Surrogate-model predictions

ML-predicted HSE06 gives Te at a site normally held by O with the Cu_i defect as its nearest neighbour in monoclinic HfO2 in P21/c a neutral-state association energy of 0.78 eV. surrogate HSE06 gives a vanadium-for-carbon substitution paired with a gallium-for-carbon substitution in 4H-CSi a binding energy (positive if they attract) (Ga_C(0) + vanadium_C(+1) → Ga_C–vanadium_C(+1)) of 0.68 eV. ML-estimated HSE06 gives the W-on-Zr substitution with Sr occupying one Zr site as its nearest neighbour in baddeleyite (ZrO2) a binding energy (positive if they attract) (Sr_Zr(-2) + W_Zr(0) → Sr_Zr–W_Zr(-2)) of 0.18 eV.